According to ML-r²SCAN+U, BiCoTeO6 (P-31c, no. 163) (evaluated at temperature T = 300 K) has a lattice component of thermal diffusivity of 3.22 mm²/s.
At the ML-r²SCAN+rVV10 level, ScErSe3 (Pnma, no. 62) (evaluated at temperature T = 300 K) shows a lattice component of thermal diffusivity of 0.88 mm²/s.
According to ML-r²SCAN+rVV10, ordered Mg0.5Zn0.5Al6SiP8 (Pnma, no. 62) (evaluated at temperature T = 300 K) has a lattice component of thermal diffusivity of 14.0 mm²/s.
According to ML-r²SCAN, PON (I41md, no. 109) (evaluated at temperature T = 300 K) has a lattice component of thermal diffusivity of 17.8 mm²/s.